Fm-3m ScSe(100) on P3221 SiO2(01-11); ML-r2SCAN+rVV10 (remark: this method failed a lab check); work per unit area to separate the interface into two free surfaces 1.38 J/m^2
Mg3Cu6Ge3Se4S8 (space group I-42m), neutral Cu-site vacancy (V_Cu), Cu-rich; ML-r2SCAN meta-GGA; formation energy E_f 0.50 eV
amorphous Te-Ge-As (27 at.% Ge and 21 at.% As, balance Te); ML-r2SCAN meta-GGA (remark: a learned potential made the glass); ε_s 23.1
Mg3Ta2Ag3Pt8 (space group P31m); ML-r2SCAN meta-GGA; estimated bandgap energy 0.00 eV
La2FeZnC (space group P4/mmm); ML-r2SCAN meta-GGA; intraband plasma frequency 2.61 eV
amorphous As-Te (37 at.% Te, balance As); ML-r2SCAN with HSE06's shift (remark: a learned potential made the glass; this method failed a lab check); estimated Tauc band gap 0.67 eV
amorphous W-B-Si (22 at.% B and 12 at.% Si, balance W); ML-r2SCAN meta-GGA (remark: a learned potential made the glass); density (d) 15.67 g/cc
CrNi18Ru4Pt4W (space group P4/mmm); ML-r2SCAN meta-GGA; estimated bandgap energy 0.00 eV
ScPt2Ga3 (space group P6/mmm); ML-r2SCAN meta-GGA; intraband plasma frequency 5.19 eV
ErZr9Co6P8 (space group Pmmn); ML-r2SCAN meta-GGA; resistivity ρ at 300 K 84 micro-ohm cm
NiReO4 (space group Pnc2); ML-r2SCAN meta-GGA; formation enthalpy -1.56 eV/atom
TbPd5Ga2 (114) surface (space group I4/mmm); ML-r2SCAN meta-GGA; CH3 adsorption energy (r2SCAN) 0.46 eV